Rough figures, taken from calculations and perturbed at random.

Approximate HSE06 hybrid DFT metastable charge-state transition level (0/1-) under the CBM for Ca on Hf's site next to Mg on Hf's site in monoclinic HfO2 (P21/c) (remark: the host may rearrange around Ca_Hf–Mg_Hf(0)): about 4.15 eV.
We consider Os in Ag at 450 K, for which the approximate r2SCAN meta-GGA free energy of solute segregation to grain boundaries is about -0.1 eV.
For the E$_{bind}$ (energy cost of separating the pair) for C$_{N}^{1-}$ + O$_{N}^{1+}$ → (C$_{N}$-O$_{N}$)$^{0}$ for O incorporated on the N sublattice adjacent to C incorporated on the N sublattice in beta-trisilicon tetranitride (P6$_{3}$/m), the approximate HSE06 hybrid DFT value is about 0.66 eV.
Entry for Ga incorporated on the Ge sublattice adjacent to Al incorporated on the Ge sublattice in rutile germanium(IV) oxide (P4$_{2}$/mnm): approximate HSE06 hybrid DFT E$_{bind}$ (energy cost of separating the pair) for Al$_{Ge}^{0}$ + Ga$_{Ge}^{0}$ → (Al$_{Ge}$-Ga$_{Ge}$)$^{0}$ = 0.5 eV.
We consider substitutional S on the Ge site coordinated by 3 Ti and 4 Ge (site 6) in an amorphous Ti$_{0.50}$(Si,Ge)0.50 contact layer on Si$_{0.5}$Ge$_{0.5}$ (sample 1), for which the approximate HSE06+SOC segregation energy relative to the bulk is -2.01 eV.
